ML-DFT-r2SCAN predicts that orthorhombic YMo2Fe9 (Fdd2) has a shear modulus of 72 GPa.